compound; symmetry; system; functional; remark; result
a-Si0.35Ti0.32Sc0.22Ta0.11O1.945; -; -; ML-HSE06; a learned potential made the glass; predicted band gap including tail states 4.5 eV
alpha-elemental chromium; -; dilute Rh solute; ML-r²SCAN; -; impurity solution energy relative to its pure element 0.2 eV
a-Hf0.54Ta0.24Ti0.22O2.12; -; -; ML-r2SCAN+rVV10; a learned potential made the glass; E_form -3.5 eV/atom
AgLuTeSe; I212121; -; ML-r²SCAN; -; modulus of rigidity (G) 20 GPa
ZnO/In0.1875Ga0.8125N on ZnO(0001); -; -; ML-HSE06+SOC; this method failed a lab check; valence-band edge of ZnO above that of In0.1875Ga0.8125N -0.1 eV
MgAlGe2Pd12; P-1; -; ML-r²SCAN; -; intraband plasma frequency 3.9 eV
Sc3Te4; C2/m; (001) surface; ML-r²SCAN; -; surface energy σ 0.4 J/m^2
Ti3Cu2Ga; P4/mmm; -; ML-r²SCAN; -; modulus of rigidity (G) 59 GPa
CdCrFeOF5; Cmmm; -; ML-DD-r2SCANH with spin-orbit coupling; -; predicted E_gap 4.2 eV
SO3 (sulfur(VI) oxide); P21/m; temperature: 300; ML-r2SCAN+D4; -; isotope-pure κ_ph at T = 300 K, averaged over directions (BTE, r2SCAN) 3.1 W/(m K)
a-AlSiSrOxNy (Al:Si:Sr = 44:41:15, O:N = 79:21); -; -; ML-r²SCAN; a learned potential made the glass; predicted band gap including tail states 3.5 eV
Ca2SnS4; Pbam; interstitial S, in the growth that favours it most; ML-r2SCAN with HSE06 band edges; further charges may be stable; defect formation energy E^f for a mid-gap Fermi level 1.1 eV
K14Y13F53; P1; -; ML-r2SCAN0; -; high-frequency dielectric constant ε_∞ 2.0
Gd2Cr3O12; P2/m; -; ML-r²SCAN; -; static relative permittivity 9
Sn (elemental tin); I41/amd; dilute Zn solute; ML-r²SCAN; -; impurity solution energy relative to its pure element 0.4 eV
Sr4Sc3CuO7; Cmmm; (131) slab; ML-PBEsol; -; surface energy σ 0.9 J/m^2
film of tetragonal Y2BiO2(001) on monoclinic Y2SiO5(10-1); -; -; ML-r2SCAN+rVV10 with HSE06 band edges; this method failed a lab check; φ_Bn 1.5 eV
ScSn12; Fm-3m; (210) surface; ML-r²SCAN; -; surface energy σ 0.6 J/m^2
GaSb0.375As0.625/In0.125Ga0.875As0.4375P0.5625 on a (001) GaAs substrate; -; -; ML-HSE06+SOC; this method failed a lab check; valence-band edge of GaAs0.625Sb0.375 above that of In0.125Ga0.875As0.4375P0.5625 0.7 eV
MgZn4La; P21/m; -; ML-r2SCAN+rVV10; -; modulus of rigidity (G) 30 GPa
Ca impurity in Pt at T = 600 K; -; -; ML-r²SCAN; -; ΔG_seg (bulk → GB) -0.8 eV
Ba4Se3S; I4/mmm; F on S's site, in the growth that favours it most; ML-r2SCAN with HSE06 band edges; further charges may be stable; defect formation energy E^f for a mid-gap Fermi level -0.6 eV
Rb3BiSe3; P213; -; ML-r2SCAN+rVV10; -; predicted E_gap 2.4 eV
Y2Au3SbAl2; P3m1; -; ML-r²SCAN; -; formation energy per atom -0.8 eV/atom